Estimated by a model fitted to DFT

{"formula": "aluminum arsenide (111)A with a LaCu2 (10-11) overlayer", "xc": "ML-predicted r2SCAN+rVV10", "remark": "this method failed a lab check: work of separation", "work of separation [J/m²]": 1.69}
{"formula": "ruthenium diphosphide (010) with a titanium nitride (100) overlayer", "xc": "ML-predicted r2SCAN+rVV10", "remark": "this method failed a lab check: work of separation", "work of separation [J/m²]": 1.64}
{"formula": "P-3m1 Ta2C(01-11) on C2/c Ta2O5(100)", "xc": "ML-predicted r2SCAN+rVV10", "remark": "this method failed a lab check: work of separation", "work of separation [J/m²]": 2.15}
{"formula": "BaPd (010) with a tungsten monoboride (112) overlayer", "xc": "ML-predicted r2SCAN+rVV10", "work of separation [J/m²]": 1.81}